Estimates, from a fitted model

compound | ML-estimated band gap [eV]
FeAg2(PSe3)2: 1.3
europium barium telluride (EuBa2Te2): 1.2
beryllium silver phosphide (BeAgP): 1.0
potassium tin silver sulfide (KSnAgS3): 2.2
CuC0.952S0.9B0.952Br0.1: 2.4
C4S2BrN2F: 3.0
Mg4B6O12.95Si0.05: 8.1
sodium copper tin carbide (NaCu3Sn2C6): 1.9